Properties predicted by machine learning for possibly hypothetical materials (not calculations).

When O10Ti2V3 (space group Pmn2_1) is calculated with ML-HSE06, on the structure from r2SCAN+U, the high-frequency dielectric constant is 6.6.
We ran ML-r2SCAN meta-GGA on Tl2AlF9 (space group P321) and found that its ΔEf is -2.6 eV per atom.
When Al2Ga4ScZr2 (space group Cmmm) is calculated with ML-r2SCAN, from the Fermi surface, the average Drude plasma frequency is 4.3 eV.
We ran ML-r2SCAN+rVV10 with HSE06 band edges on In2O3(110) on a MgS(100) substrate and found that its valence-band offset (film minus the substrate) is -1.6 eV.
We ran ML-r2SCAN meta-GGA on Ba11Ga14O32 (space group C2) and found that its ε_elec from r2SCAN is 3.3.
We ran ML-r2SCAN+rVV10 on Ag4As2InO2S9 (space group P1) and found that its plasma frequency ωp is 1.1 eV.
We ran ML-r2SCAN meta-GGA on sodium aurate (space group P2_1/c) and found that its ε_elec from r2SCAN is 4.8.
We ran ML-r2SCANh on Li7P3S11 (space group P-1) and found that its ΔEf is -1.0 eV per atom.